These calculated values have been blurred a little, so none is exact

approximate HSE06 run on HfO2 (space group Pca21), substitutional C on the O site and interstitial H side by side (remark: C_O–H_i(+5) may not be converged; the host may rearrange around C_O(+4)) finished: binding energy of the pair in charge state +5 = -0.27 eV